Surrogate-model predictions

ML-predicted r2SCAN+rVV10 predicts that a film of CuPd (110) on rutile-structured TiO2 (101) (remark: this method failed a lab check: a work of adhesion's change between two substrates) has an interface separation energy of 1.13 J m-2.

ML-predicted r2SCAN+rVV10 gives Cmcm ScGe(111) on Cmcm FeAl6(100) a work of separation per unit area of 1.98 J m-2.